Surrogate-model predictions

We ran surrogate r²SCAN+rVV10 on Pm-3n W(100) on P2/c InNbO4(110) (remark: this method failed a lab check: work of separation) and found that its ideal work of separation (W_sep) is 3 J/m².
We ran surrogate r²SCAN+rVV10 on C15 MgCu2(100) deposited on monoclinic HfS3(001) (remark: this method failed a lab check: work of separation) and found that its ideal work of separation (W_sep) is 1.21 J/m².
When P4/mbm Mo3B2(100) on Fm-3m LiF(100) is calculated with surrogate r²SCAN+rVV10 (remark: this method failed a lab check: work of separation), the ideal work of separation (W_sep) is 0.9 J/m².
When P6/mmm YSi2(10-10) on Im-3 IrAs3(110) is calculated with surrogate r²SCAN+rVV10 (remark: this method failed a lab check: work of separation), the ideal work of separation (W_sep) is 2.04 J/m².
When palmierite-type Ba3V2O8(01-12) deposited on perovskite CaSnO3(100) is calculated with surrogate r²SCAN+rVV10, the ideal work of separation (W_sep) is 1.19 J/m².
When P21/c Pt5Se4(001) on Pnnm In4Te3(010) is calculated with surrogate r²SCAN+rVV10 (remark: this method failed a lab check: work of separation), the ideal work of separation (W_sep) is 0.55 J/m².
We ran surrogate r²SCAN+rVV10 on WC-type MoP(0001) deposited on cubic CoSi(111) and found that its ideal work of separation (W_sep) is 4.76 J/m².
When D03 LaMg3(110) deposited on β-Ba2TiO4(10-1) is calculated with surrogate r²SCAN+rVV10 (remark: this method failed a lab check: work of separation), the ideal work of separation (W_sep) is 1.3 J/m².